Machine-learning estimates, not calculations

formula; functional; remark; work of separation [J m⁻²]
BiTaO₄(010)/LiCoO₂(10-14) junction; ML-predicted r2SCAN+rVV10; -; 0.47
Bi(0001)/Hf₂N₂S(0001) junction; ML-predicted r2SCAN+rVV10; this method failed a lab check: work of separation; 0.42
TiAl(110)/Ta₂C(10-10) junction; ML-predicted r2SCAN+rVV10; -; 5.14
Cu(001)/Ti-terminated CaTiO₃(010) stack; ML-predicted r2SCAN+rVV10; this method failed a lab check: a work of adhesion's change between two substrates; 1.18
rhombohedral CuAlO₂(01-12)/BeTe(110) junction; ML-predicted r2SCAN+rVV10; -; 0.46
Fm-3m YH2(110) on P-3m1 Ba3MgNb2O9(11-20); ML-predicted r2SCAN+rVV10; this method failed a lab check: work of separation; 1.54
Pnnm FeAs2(010) on Pna21 ZnCl2(110); ML-predicted r2SCAN+rVV10; -; 0.57
I41md NbAs(001) on R-3m RbHoS2(0001); ML-predicted r2SCAN+rVV10; this method failed a lab check: work of separation; 0.28
Pnnm NiSb2(010) on Pca21 ZrO2(210); ML-predicted r2SCAN+rVV10; this method failed a lab check: work of separation; 0.63
ErAs(100)/MgH₂(100) junction; ML-predicted r2SCAN+rVV10; this method failed a lab check: work of separation; 0.63
Ta₂N(10-10)/Hf(10-10) junction; ML-predicted r2SCAN+rVV10; -; 4.27
NbAs(101)/NaBr(100) junction; ML-predicted r2SCAN+rVV10; this method failed a lab check: work of separation; 0.35